Machine-learning estimates, not calculations

We ran ML-r2SCAN+rVV10 on Fm-3m VN(100) on P21/m HfS3(001) (remark: this method failed a lab check: work of separation) and found that its ideal work of separation (W_sep) is 0.7 J/m².
When hexagonal K3Sb(0001) on top of monoclinic MnPS3(001) is calculated with ML-r2SCAN+rVV10, the ideal work of separation (W_sep) is 0.5 J/m².
We ran ML-r2SCAN+rVV10 on face-centered cubic Al(100) on top of tetragonal RbAgO(110) (remark: this method failed a lab check: work of separation) and found that its ideal work of separation (W_sep) is 1.1 J/m².
We ran ML-r2SCAN+rVV10 on cubic CoSi2(110) on top of TaN(10-11) [P-6m2] and found that its ideal work of separation (W_sep) is 4.2 J/m².
We ran ML-r2SCAN+rVV10 on hexagonal YB2(10-11) on top of bct In(001) and found that its ideal work of separation (W_sep) is 1.8 J/m².
When fcc Cu(111) on top of cubic Si(111) is calculated with ML-r2SCAN+rVV10 (remark: this method failed a lab check: work of separation), the ideal work of separation (W_sep) is 3 J/m².
When Ir(001) bonded to rock salt-structured KBr(001) is calculated with ML-r2SCAN+rVV10 (remark: this method failed a lab check: a work of adhesion's change between two substrates), the separation work is 0.6 J/m².
When cubic ZrO2(110) on top of ferroelectric orthorhombic HfO2(110) is calculated with ML-r2SCAN+rVV10, the ideal work of separation (W_sep) is 3.8 J/m².
When La(111) on TaN-ended TaN(11−21) (ε-TaN structure) is calculated with ML-r2SCAN+rVV10 (remark: this method has passed no lab check, and failed one on pairs that react), the separation work is 2.8 J/m².
We ran ML-r2SCAN+rVV10 on P6/mmm YCo5(0001) on Cmcm VB(111) and found that its ideal work of separation (W_sep) is 4.9 J/m².
When CsCl-type PrMg(100) on top of hexagonal Hf5Al3N(10-10) is calculated with ML-r2SCAN+rVV10, the ideal work of separation (W_sep) is 2.3 J/m².
When tetragonal PdHg(110) on top of orthorhombic ThSe2(100) is calculated with ML-r2SCAN+rVV10 (remark: this method failed a lab check: work of separation), the ideal work of separation (W_sep) is 0.8 J/m².
We ran ML-r2SCAN+rVV10 on tetragonal Ni2B(110) on top of hexagonal ZrB2(0001) and found that its ideal work of separation (W_sep) is 5.3 J/m².
When cubic ScPt3(100) on top of hexagonal Hf3Al3C5(0001) is calculated with ML-r2SCAN+rVV10, the ideal work of separation (W_sep) is 4.5 J/m².
We ran ML-r2SCAN+rVV10 on B1 HoS(100) on top of tetragonal Zr5Te4(110) and found that its ideal work of separation (W_sep) is 1.1 J/m².
We ran ML-r2SCAN+rVV10 on TiO2(100) [P42/mnm] on top of orthorhombic FeSe2(010) and found that its ideal work of separation (W_sep) is 0.9 J/m².
When M-GdNbO4(010) on top of chalcopyrite CaGeN2(110) is calculated with ML-r2SCAN+rVV10, the ideal work of separation (W_sep) is 1.3 J/m².
When cubic Cu3Au(100) on top of cubic BaSnO3(100) is calculated with ML-r2SCAN+rVV10 (remark: this method failed a lab check: work of separation), the ideal work of separation (W_sep) is 1.9 J/m².
We ran ML-r2SCAN+rVV10 on P213 RhSi(100) on I4/mmm TaNi2(001) and found that its ideal work of separation (W_sep) is 3.9 J/m².
When cubic LaNi2(111) on top of orthorhombic Ag2SeO4(001) is calculated with ML-r2SCAN+rVV10 (remark: this method failed a lab check: work of separation), the ideal work of separation (W_sep) is 3.2 J/m².
We ran ML-r2SCAN+rVV10 on hexagonal LaZn5(11-21) on top of body-centered cubic Li(100) and found that its ideal work of separation (W_sep) is 1.6 J/m².
When B1 NdTe(100) on top of face-centered cubic Th(100) is calculated with ML-r2SCAN+rVV10, the ideal work of separation (W_sep) is 1.4 J/m².
We ran ML-r2SCAN+rVV10 on Pm-3m RuAl(100) on Pnma SrZnO2(001) (remark: this method failed a lab check: work of separation) and found that its ideal work of separation (W_sep) is 2.3 J/m².
When cubic ZrB12(111) on top of MAX-phase V2GaC(0001) is calculated with ML-r2SCAN+rVV10, the ideal work of separation (W_sep) is 7.9 J/m².
We ran ML-r2SCAN+rVV10 on orthorhombic FeAl6(100) on top of C11b TaNi2(001) and found that its ideal work of separation (W_sep) is 4.2 J/m².
When bcc Cr(100) on top of layered hexagonal MgMoN2(0001) is calculated with ML-r2SCAN+rVV10 (remark: this method failed a lab check: work of separation), the ideal work of separation (W_sep) is 1.4 J/m².
We ran ML-r2SCAN+rVV10 on Pbam Ca2SnO4(010) on Pnnm OsSb2(110) and found that its ideal work of separation (W_sep) is 1 J/m².
When face-centered cubic Pd(100) on top of orthorhombic P2O5(100) is calculated with ML-r2SCAN+rVV10 (remark: this method failed a lab check: work of separation), the ideal work of separation (W_sep) is 0.4 J/m².
When P-3m1 ZrTe2(0001) on P-31m CdAs2O6(10-10) is calculated with ML-r2SCAN+rVV10 (remark: this method failed a lab check: work of separation), the ideal work of separation (W_sep) is 0.4 J/m².
When hexagonal Tc(10-10) on top of trigonal Ag2BaS2(0001) is calculated with ML-r2SCAN+rVV10 (remark: this method failed a lab check: work of separation), the ideal work of separation (W_sep) is 1.8 J/m².
We ran ML-r2SCAN+rVV10 on hexagonal Ru(0001) on top of cubic PbSe(100) (remark: this method failed a lab check: work of separation) and found that its ideal work of separation (W_sep) is 2 J/m².
When hexagonal Zn(0001) on top of hexagonal Be(10-10) is calculated with ML-r2SCAN+rVV10, the ideal work of separation (W_sep) is 2 J/m².